Estimates, from a fitted model

# ML-estimated fundamental gap [eV]; ML-estimated compression modulus [GPa]; ML-estimated Debye temperature [kelvin]; ML-estimated volume per atom [Å³]
BaEr$_{2}$Cu$_{0.5}$Ni$_{0.5}$O$_{5}$ | 2.26 137 380 13.30
ZnH2O4 (I41/amd) | 4.20 54 430 9.20
Sn2SbS1.83Se0.17I3 | 1.59 20.0 150 33.0
SmNiSb | 0.17 89 300 21.8
NiSi$_{2}$(ON)$_{2}$ | 3.46 132 660 10.96
H$_{9}$RhN$_{3}$Br$_{3}$ | 2.44 18.1 240 12.60
Lu(CuTe)$_{3}$ | 0.28 53 200 23.0
CsGdZnO$_{3}$ | 4.60 74 290 17.38